Machine-learning estimates, not calculations

Compound & Space group & Case & Theory & Remark & Result \\
\hline
ZrHfO4 & Pc, #7 & complex of a magnesium-on-zirconium substitution and interstitial manganese, ordered alloy structure & ML-HSE06 & shallow levels aren't counted & ε(3+/2+) − Ev 1.08 eV \\
GaN & - & complex of an iron-on-gallium substitution and a sodium-on-gallium substitution & estimated HSE06 & shallow levels aren't counted & ε(+/0) − Ev 0.18 eV \\
monoclinic ZrO2 & P21/c & Mg on Zr's site next to S on O's site & ML-HSE06 & shallow levels aren't counted & ε(0/2-) − Ev 2.53 eV \\
β-Ga2O3 & - & complex of an arsenic-on-gallium substitution and a carbon-on-oxygen substitution & ML-predicted HSE06 & shallow levels aren't counted & ε(2+/+) − Ev 2.45 eV \\
Si & - & complex of bismuth at a substitutional site and interstitial copper & ML-estimated HSE06 & shallow levels aren't counted & ε(+/0) − Ev 0.81 eV \\
4H-SiC & - & complex of a gold-on-silicon substitution and interstitial lithium & surrogate HSE06 & shallow levels aren't counted & ε(+/0) − Ev 0.3 eV \\
GaAs & - & complex of a gallium-on-arsenic antisite and a scandium-on-gallium substitution & ML-HSE06 & shallow levels aren't counted & ε(+/0) − Ev 0.2 eV \\
h-BN & - & complex of an aluminum-on-boron substitution and interstitial cobalt & ML-HSE06 & shallow levels aren't counted & ε(+/0) − Ev 3.18 eV \\
MgO & - & complex of a calcium-on-magnesium substitution and a gallium-on-magnesium substitution & ML-HSE06 & shallow levels aren't counted & ε(+/-) − Ev 5.63 eV \\
C & Fd-3m, #227 & complex of tin at a substitutional site and zinc at a substitutional site & ML-estimated HSE06 & shallow levels aren't counted & ε(+/0) − Ev 0.54 eV \\
zinc-blende InP & F-43m & Y on In's site next to interstitial Cr & estimated HSE06 & shallow levels aren't counted & ε(2+/+) − Ev 0.45 eV \\
CdTe & - & complex of a sodium-on-cadmium substitution and interstitial fluorine & ML-estimated HSE06 & shallow levels aren't counted & ε(-/2-) − Ev 0.6 eV \\
HfO2 & Pca21 & N on O's site next to N on O's site & estimated HSE06 & shallow levels aren't counted & ε(2+/+) − Ev 2.49 eV \\
theta-Al2O3 & C2/m & C on Al's site next to C on Al's site & ML-predicted HSE06 & shallow levels aren't counted & ε(0/2-) − Ev 5.19 eV \\
rutile GeO2 & - & complex of a carbon-on-germanium substitution and a cadmium-on-germanium substitution & estimated HSE06 & shallow levels aren't counted & ε(0/-) − Ev 1 eV \\
bixbyite In2O3 & Ia-3 & Al on In's site next to Fe on In's site & ML-predicted HSE06 & shallow levels aren't counted & ε(2+/+) − Ev 0.27 eV \\
zinc-blende SiGe & - & complex of an aluminum-on-germanium substitution and a cadmium-on-germanium substitution, ordered alloy structure & surrogate HSE06 & shallow levels aren't counted & ε(-/2-) − Ev 0.55 eV \\
hexagonal La2O3 & P-3m1 & C on La's site next to S on O's site & surrogate HSE06 & shallow levels aren't counted & ε(3-/4-) − Ev 4.44 eV \\
Ge & - & complex of silicon at a substitutional site and vanadium at a substitutional site & ML-HSE06 & shallow levels aren't counted & ε(+/-) − Ev 0.4 eV \\
AlN & - & complex of an arsenic-on-nitrogen substitution and a magnesium-on-aluminum substitution & surrogate HSE06 & shallow levels aren't counted & ε(0/-) − Ev 2.27 eV \\
α-quartz SiO2 & P3_221, #154 & complex of a phosphorus-on-silicon substitution and interstitial potassium & ML-predicted HSE06 & shallow levels aren't counted & ε(0/2-) − Ev 7.41 eV \\
beta-Si3N4 & P63/m & Nb on Si's site next to Sn on Si's site & ML-predicted HSE06 & shallow levels aren't counted & ε(-/2-) − Ev 4.27 eV \\
molybdenite (MoS2) & P6_3/mmc, #194 & complex of a fluorine-on-sulfur substitution and interstitial carbon & ML-predicted HSE06 & shallow levels aren't counted & ε(0/-) − Ev 1.12 eV \\
2H-WS2 & - & complex of a lanthanum-on-tungsten substitution and a tellurium-on-sulfur substitution & ML-HSE06 & shallow levels aren't counted & ε(0/-) − Ev 0.49 eV \\